Surrogate-model predictions

compound; case; method; remark; E_CBM - E(0/1+) [eV]
4H-SiC; complex formed by Be at the C position and Sr at the Si position; ML-hybrid DFT (HSE06); shallow levels aren't counted; 2.55